Estimated by a model fitted to DFT

{"compound": "Si", "system": "vacancy-assisted Fe on Si sites (with V_Si) carrying total charge +1, diamond-cubic", "method": "estimated r2SCAN", "hopping barrier for long-range diffusion [eV]": 1.46}
{"compound": "rock-salt MgO", "system": "nearest-neighbor pair of phosphorus substituting for magnesium and sodium substituting for magnesium", "method": "ML-HSE06", "binding energy of the complex formed via Na_Mg(-1) + P_Mg(+3) → Na_Mg–P_Mg(+2) [eV]": 1.43}
{"compound": "ZrSiO4", "space_group": "I41/amd", "system": "interstitial indium diffusion, zircon-type, charge +1", "method": "ML-r2SCAN", "migration barrier [eV]": 0.19}
{"compound": "HfSiO4", "space_group": "I41/amd", "system": "Cd on Hf's site next to P on Si's site", "method": "surrogate HSE06", "binding energy in the neutral charge state [eV]": 6.4}